Estimated by a model fitted to DFT

| compound | space group | system | method | result |
|---|---|---|---|---|
| monoclinic HfO2 | P21/c | potassium–oxygen defect pair (K_i–O_i) | ML-HSE | association energy for (K_i–O_i)^+ formed from K_i^+ + O_i^0 (> 0 is attractive) 0.29 eV |
| 4H-SiC | - | gallium–scandium defect pair (Ga_C–Sc_Si) | ML-HSE | association energy for (Ga_C–Sc_Si)^2- formed from Ga_C^- + Sc_Si^- (> 0 is attractive) -0.82 eV |
| α-quartz SiO2 | P3221 | Re on Si's site next to a vacancy of O | ML-HSE | association energy for (Re_Si–V_O)^2- formed from Re_Si^- + V_O^- (> 0 is attractive) 1.73 eV |
| monoclinic Ga2O3 | - | iron–phosphorus defect pair (Fe_Ga–P_Ga) | estimated HSE | association energy for neutral defects (> 0 is attractive) 0.42 eV |
| ordered Hf0.5Zr0.5O2 | Pc | manganese–silicon defect pair (Mn_Hf–Si_Hf), an ordered alloy | ML-HSE | association energy for (Mn_Hf–Si_Hf)^+ formed from Mn_Hf^0 + Si_Hf^+ (> 0 is attractive) 0.46 eV |
| alpha-Al2O3 | R-3c | C on Al's site next to Te on O's site | ML-HSE | association energy for (C_Al–Te_O)^+ formed from C_Al^+ + Te_O^0 (> 0 is attractive) 2.43 eV |